Ba3SrCaAl4Te11 (Cc) | ML-r2SCAN+rVV10 | vibrational contribution to the free energy at 50 K: 22.2 meV atom⁻¹
AgZnCrF6 (Cc) | ML-r2SCAN+U | vibrational contribution to the free energy at 50 K: 48.7 meV atom⁻¹
PdBiP2S6 (R-3) | ML-r2SCAN+rVV10 | vibrational contribution to the free energy at 50 K: 43.1 meV atom⁻¹
AlLi$_2$CsO$_3$ (No. 12) | ML-r²SCAN | vibrational contribution to the free energy at 50 K: 70.5 meV atom⁻¹
Fe$_3$B (No. 62) | ML-r²SCAN | vibrational contribution to the free energy at 50 K: 55.1 meV atom⁻¹
TeOF$_4$ (No. 160) | ML-r²SCAN | vibrational contribution to the free energy at 50 K: 60.3 meV atom⁻¹
InSbSe$_3$O$_6$ (No. 1) | ML-r²SCAN | vibrational contribution to the free energy at 50 K: 56.2 meV atom⁻¹
TiCr$_3$Cu$_2$Te$_8$ (No. 6) | ML-r²SCAN | vibrational contribution to the free energy at 50 K: 24.3 meV atom⁻¹
Cu$_3$Sr$_2$O$_5$ (No. 65) | ML-r²SCAN | vibrational contribution to the free energy at 50 K: 51.6 meV atom⁻¹
YCr(CO)6 (Pna21) | ML-r²SCAN | vibrational contribution to the free energy at 50 K: 107.2 meV atom⁻¹
MoC (P-6m2) | ML-r²SCAN | vibrational contribution to the free energy at 50 K: 81.7 meV atom⁻¹
GaFe$_3$ (No. 82) | ML-r²SCAN | vibrational contribution to the free energy at 50 K: 35.5 meV atom⁻¹
C3H6NaZn7As (P-1) | ML-r2SCAN+rVV10 | vibrational contribution to the free energy at 50 K: 125.5 meV atom⁻¹
Mn3VSn4S8 (P63/mmc) | ML-r²SCAN | vibrational contribution to the free energy at 50 K: 31.2 meV atom⁻¹
VH$_2$P$_3$O$_{10}$ (No. 14) | ML-r2SCAN+U | vibrational contribution to the free energy at 50 K: 125.6 meV atom⁻¹
Ga$_3$H$_5$KN$_2$O$_5$ (No. 58) | ML-r2SCAN+rVV10 | vibrational contribution to the free energy at 50 K: 154.4 meV atom⁻¹